Estimated by a model fitted to DFT

Crystal	Case	Theory	Remark	+2/+1 thermodynamic level below the CBM [eV]
monoclinic HfO2	N replacing an O atom paired with interstitial Cr	ML-estimated HSE06	shallow levels aren't counted	3.22